# Machine-learning estimates for known or invented materials (not calculations)

Calculations on CoAl(110) on Ga2O3(11−20) (corundum structure) with ML-r2SCAN+rVV10 (remark: this method failed a lab check) yield an ideal work of separation of 1.96 J m⁻².
Calculations on crystalline Mo₃AlC₄ deposited on a-ZrO₂ with ML-DFT (r2SCAN) (remark: a learned potential made the glass; this method failed a lab check) yield a gate electrode EWF of 3.92 eV.